Neural-network predictions for real and hypothetical materials.

crystal; space group; system; method; remark; result
Y₂S₃(010) slab; Fddd; -; ML-r²SCAN; -; E_vac − E_VBM 5.62 eV
interface between crystalline Tc₃Ta and a-Al₂O₃, interfacial oxygen 2 nm⁻²; -; -; ML-r²SCAN; "a learned potential made the glass; this method failed a lab check"; WF_eff 4.43 eV
amorphous Ge₁₂Sb₃₂Te₃₈Se₁₈; -; -; an ML model of a learned potential; -; specific mass 5.61 g/cm^3
1L antimonene/Ru (11-20) interface; -; -; ML-r2SCAN+rVV10 with HSE06 band edges; this method failed a lab check; Ec − EF at the interface 1.01 eV
AlGaAs₂ (001) contacted by Er₃Si₅; -; -; ML-r²SCAN; -; interfacial energy per unit area (γ_int) -0.01 J m-2
Pm-3m MgPd(100) on P4/nmm Ba2OTe(001); -; -; ML-r2SCAN+rVV10 with HSE06 band edges; this method failed a lab check; Ec − EF at the interface 0.47 eV
GaSb (110) contacted by BeAu; -; -; ML-r²SCAN; -; interfacial energy per unit area (γ_int) 0.72 J m-2
tetragonal tungsten bronze K₂LaNb₅O₁₅; P4/mbm; -; ML-r²SCAN; -; formation enthalpy -3.01 eV atom⁻¹
Mo₈₉B₈P₃ glass; -; -; ML-r²SCAN; a learned potential made the glass; formation energy per atom 0.21 eV atom⁻¹
TaNi2 on GaAs(110); -; -; ML-r²SCAN; -; interfacial energy per unit area (γ_int) 1.07 J m-2
Zr₂MgAg₃; P-3m1; -; ML-r²SCAN; -; formation enthalpy -0.06 eV atom⁻¹
Rb3Fe2GaO6; P2221; -; ML-r²SCAN; -; average electron effective mass 5.0 m_0
Ba₆Si₂O₉S(110) slab; Fm-3m; -; ML-r²SCAN; -; γ_surf 0.86 J m-2
amorphous (In₂O₃)₀.₄₇₁(CaO)₀.₅₂₉; -; -; ML-r²SCAN; a learned potential made the glass; DC dielectric constant 14.6
NaSnP; P-3m1; -; ML-r2SCAN+rVV10; -; bulk modulus K 35.4 GPa
ordered Mg₀.₅Cd₀.₅Te; Pmn2₁; aluminum atom occupying a magnesium lattice site; ML-HSE06; further charges may be stable; (-1/0) charge transition level above the VBM 2.32 eV